Surrogate-model predictions

According to ML-estimated r2SCAN+rVV10, Ti(0001)/Mo(100) has a work of separation of 5.34 J/m².